Output of a DFT surrogate for known or invented materials.

Task: estimate the ML-r²SCAN+U result for 8H-Ba2CrTaO6 (absolute temperature 300 K).
Answer: κ_lat without phonon-isotope scattering 6.2 W/m·K

Task: estimate the ML-r²SCAN+rVV10 result for As9 Be7 Cd6 Cs1 (space group P-1, triclinic) (temperature: 300).
Answer: κ_L (avg., isotopically pure, 300 K, r2SCAN-BTE) 1.39 W/m·K

Q: What does ML-r2SCAN give for Ca2OBr2 (space group P21/m) (at 300 K)?
A: The κ_lat without phonon-isotope scattering is 1.51 W/m·K.

Task: estimate the ML-r2SCAN result for Cs2 Ge1 O12 Te3 (space group R-3m, rhombohedral) (absolute temperature 300 K).
Answer: κ_lat without phonon-isotope scattering 4.7 W/m·K

Q: What does ML-r²SCAN+rVV10 give for Ag1 Te4 Tl1 (space group P212121, orthorhombic) (absolute temperature 300 K)?
A: The κ_lat without phonon-isotope scattering is 0.321 W/m·K.

Task: estimate the ML-r2SCAN result for Cu3 Nb12 O42 Sc1 Ta4 (space group Pnma, orthorhombic) (temperature: 300).
Answer: κ_L (avg., isotopically pure, 300 K, r2SCAN-BTE) 1.75 W/m·K

Q: What does ML-r²SCAN+rVV10 give for As1 Ga2 Se4 (space group P4/nnc, tetragonal)?
A: The κ_L (avg., isotopically pure, 300 K, r2SCAN-BTE) is 2.82 W/m·K.

Q: What does ML-r²SCAN+rVV10 give for Y2S3 (space group C2/m) (at 300 K)?
A: The κ_lat without phonon-isotope scattering is 3.9 W/m·K.

Q: What does ML-r2SCAN give for Be1 P2 Si1 (space group Pmc21, orthorhombic) (absolute temperature 300 K)?
A: The κ_lat without phonon-isotope scattering is 120 W/m·K.

Task: estimate the ML-r2SCAN result for Lu4 Ra3 S9 (space group R-3, rhombohedral).
Answer: κ_L (avg., isotopically pure, 300 K, r2SCAN-BTE) 1.44 W/m·K

Q: What does ML-r²SCAN+rVV10 give for Cd2 Se1 Te1 (space group P3m1, trigonal)?
A: The κ_L (avg., isotopically pure, 300 K, r2SCAN-BTE) is 3.6 W/m·K.

Task: estimate the ML-r2SCAN result for H2 Li1 N1 O3 S1 (space group Pca21, orthorhombic) (absolute temperature 300 K).
Answer: κ_lat without phonon-isotope scattering 1.89 W/m·K

Task: estimate the ML-r2SCAN result for Ca1 In4 O7 (space group Pmn21, orthorhombic).
Answer: κ_L (avg., isotopically pure, 300 K, r2SCAN-BTE) 3.14 W/m·K

Task: estimate the ML-r2SCAN result for P2 S8 Sr3 (space group P-3m1, trigonal) (absolute temperature 300 K).
Answer: κ_lat without phonon-isotope scattering 0.82 W/m·K

Q: What does ML-r2SCAN give for RaLu2PdO5 (space group Pnma) (temperature: 300)?
A: The κ_L (avg., isotopically pure, 300 K, r2SCAN-BTE) is 2.20 W/m·K.

Q: What does ML-r2SCAN give for O6 V2 Zn1 (space group P321, trigonal) (absolute temperature 300 K)?
A: The κ_lat without phonon-isotope scattering is 2.85 W/m·K.

Task: estimate the ML-r2SCAN result for Os3 P8 Ru1 (space group P2/m, monoclinic) (temperature: 300).
Answer: κ_L (avg., isotopically pure, 300 K, r2SCAN-BTE) 40 W/m·K

Q: What does ML-r²SCAN+rVV10 give for Au1 Ca1 Sc1 Te3 (space group P21/m, monoclinic) (absolute temperature 300 K)?
A: The κ_lat without phonon-isotope scattering is 0.93 W/m·K.

Q: What does ML-r2SCAN give for Pr4Ti5In2Cu2O18 (space group Amm2) (at 300 K)?
A: The κ_lat without phonon-isotope scattering is 1.95 W/m·K.

Q: What does ML-r2SCAN give for Na1 O6 P1 Te1 (space group P-31c, trigonal)?
A: The κ_L (avg., isotopically pure, 300 K, r2SCAN-BTE) is 10.6 W/m·K.

Q: What does ML-r²SCAN+U give for Ga10 S25 Sb3 Si2 (space group P-1, triclinic) (absolute temperature 300 K)?
A: The κ_lat without phonon-isotope scattering is 1.23 W/m·K.

Q: What does ML-r²SCAN+rVV10 give for Gd2 O19 Pd2 Rb3 V5 (space group P-3m1, trigonal)?
A: The κ_L (avg., isotopically pure, 300 K, r2SCAN-BTE) is 1.36 W/m·K.

Q: What does ML-r2SCAN give for Mg1 O4 Rb6 (space group P63mc, hexagonal) (absolute temperature 300 K)?
A: The κ_lat without phonon-isotope scattering is 1.15 W/m·K.

Task: estimate the ML-r²SCAN+U+rVV10 result for KFeBr3 (space group Pnma) (at 300 K).
Answer: κ_lat without phonon-isotope scattering 0.97 W/m·K